Surrogate-model predictions

Ag2F (01-11) [P-3m1] on top of AgAlTe2 (110) [I-42d] by surrogate r2SCAN+rVV10 (remark: this method failed a lab check: work of separation) => work of separation 1.15 J/m²
Sr(111) on TaN-ended TaN(0001) (ε-TaN structure) by surrogate r2SCAN+rVV10 (remark: this method has passed no lab check, and failed one on pairs that react) => work of separation 2.84 J/m²
ZrRu (100) [Pm-3m] on top of TiAl (001) [P4/mmm] by surrogate r2SCAN+rVV10 => work of separation 5.59 J/m²
Co2MnAl (100) [Fm-3m] on top of ScS (100) [Fm-3m] by surrogate r2SCAN+rVV10 => work of separation 2.2 J/m²
Cu2GeTe3 (010) [Imm2] on top of Al (110) [Fm-3m] by surrogate r2SCAN+rVV10 => work of separation 0.91 J/m²
La4Ti3O12 (0001) [R-3] on top of AgLaOS (001) [P4/nmm] by surrogate r2SCAN+rVV10 => work of separation 1.06 J/m²
Ni3Si (111) [Pm-3m] on top of BaSe3 (100) [P-42_1m] by surrogate r2SCAN+rVV10 (remark: this method failed a lab check: work of separation) => work of separation 1.83 J/m²
Co (10-10) [P6_3/mmc] on top of MgBe2N2 (0001) [P-3m1] by surrogate r2SCAN+rVV10 (remark: this method failed a lab check: work of separation) => work of separation 1.91 J/m²